A fitted model's guesses for materials that may not exist.

We ran ML-r2SCAN on Ca in Ti at 450 K and found that its GB segregation free energy is -0.35 eV.
We ran ML-r2SCAN on amorphous silicon aluminum oxynitride (Al/(Si+Al) = 0.21, N/(N+O) = 0.07) (remark: a learned potential made the glass) and found that its estimated band gap (tail states included) is 4.38 eV.